A fitted model's guesses for real and hypothetical materials (not first-principles results)

Calculations on the (11-20) surface of Ba3ZnPtO6 (space group R-3c) with ML-r²SCAN yield an ionization energy of 2.8 eV.

With ML-r2SCAN+rVV10, we obtain for the (01-15) surface of Cs2Dy2SeO3 (space group R-3m) a surface energy of 0.6 J/m².

Calculations on HfTi6GeO16 (space group P2) with ML-HSE06 yield a formation energy of -3.1 eV per atom.

With ML-GGA-PBEsol, we obtain for LuCoC (space group P42/mmc) a shear modulus of 69 GPa.

Calculations on the (010) surface of KOH·4H2O (space group P21/c) (from the bulk band edges) with ML-r2SCAN+rVV10 yield an ionization energy of 6.1 eV.

Calculations on MoSi2N4 (space group R3m) with ML-GW (G₀W₀@r2SCAN) yield an estimated band gap of 2.6 eV.

With ML-r2SCAN+U, we obtain for In2HfTeO8 (space group Cmmm) a static dielectric constant of 14.

Calculations on a neutral S vacancy in strontium pyrosulfate (space group P-1) (S-rich conditions) with ML-r²SCAN yield a formation energy of 7.4 eV.